ML estimates

| formula | symmetry | functional | estimated band gap [eV] |
|---|---|---|---|
| Ba$_{3}$Bi$_{4}$Na$_{4}$ | Immm, No. 71 | ML-r²SCAN | 0.00 |